AlGaSb (Al content 93.75%)/InAs0.125P0.5Sb0.375 interface on InAs(001)
functional: ML-HSE06 + spin-orbit coupling
remark: this method failed a lab check
electron barrier from the first layer into the second: -0.98 eV

InAlSb (In content 37.5%)/AlGaSb (Al content 87.5%) interface on GaAs(001)
functional: ML-HSE06 + spin-orbit coupling
remark: this method failed a lab check
electron barrier from the first layer into the second: 0.04 eV

In0.1875Al0.8125As0.3125Sb0.6875/In0.1875Al0.8125As0.5625Sb0.4375 interface on InAs(110)
functional: ML-HSE06 + spin-orbit coupling
remark: this method failed a lab check
electron barrier from the first layer into the second: -0.22 eV

AlAs0.125Sb0.875/In0.3125Al0.6875As on GaSb(001)
functional: ML-HSE06 + spin-orbit coupling
remark: this method failed a lab check
electron barrier from the first layer into the second: -0.52 eV

In0.75Al0.25As/In0.3125Al0.6875As0.5Sb0.5 on GaSb(001)
functional: ML-HSE06 + spin-orbit coupling
remark: this method failed a lab check
electron barrier from the first layer into the second: 0.80 eV

Si0.21875Ge0.65625Sn0.125/SiGe (Ge content 50%) interface on Si0.28125Ge0.71875(001)
functional: ML-HSE06 + spin-orbit coupling
remark: this method failed a lab check
electron barrier from the first layer into the second: -0.23 eV

In0.0625Al0.875Ga0.0625As/GaAs0.625P0.3125Sb0.0625 interface on GaP(001)
functional: ML-HSE06 + spin-orbit coupling
remark: this method failed a lab check
electron barrier from the first layer into the second: 0.41 eV

InAsP (P content 31.25%)/AlAsSb (Sb content 62.5%) interface on GaSb(001)
functional: ML-HSE06 + spin-orbit coupling
remark: this method failed a lab check
electron barrier from the first layer into the second: 1.00 eV

CdSe/HgMgTe (Hg content 56.25%) interface on GaSb(110)
functional: ML-HSE06 + spin-orbit coupling
remark: this method failed a lab check
electron barrier from the first layer into the second: 0.55 eV

InGaP (In content 37.5%)/AlGaAs (Al content 12.5%) interface on Si0.75Ge0.25(001)
functional: ML-HSE06 + spin-orbit coupling
remark: this method failed a lab check
electron barrier from the first layer into the second: -0.04 eV

InP/AlSb interface on In0.75Al0.25As(001)
functional: ML-HSE06 + spin-orbit coupling
remark: this method failed a lab check
electron barrier from the first layer into the second: 0.77 eV

InGaN (In content 6.25%)/MgZnO (Mg content 37.5%) interface on ZnO(10−10)
functional: ML-HSE06 + spin-orbit coupling
remark: this method failed a lab check
electron barrier from the first layer into the second: 0.31 eV